Estimates, from a fitted model

For each compound: ML-estimated C33 [GPa]; ML-estimated volume per atom [Å³]; ML-estimated formation enthalpy [eV atom⁻¹]; ML-estimated characteristic Debye temperature [kelvins]; ML-estimated Young modulus [GPa]
InH3: 37.2 14.14 0.33 230 28.9
VErS₄: 109 21.6 -1.41 265 60
PtYC: 289 16.25 -0.75 308 176
W₄In₄Er: 261 19.66 -0.01 271 173
Ir₃C: 677 12.33 -0.01 343 381
K3LiS2O8: 67 14.43 -2.13 364 42.5
WSnTa₃Rb₃O₁₃: 147 15.31 -2.62 337 129
CaGaHO3: 118 12.43 -2.37 408 78